hexagonal Ag1 Hf2 Tl1 [P63/mmc]
functional: ML-r²SCAN
estimated E_gap: 0.00 eV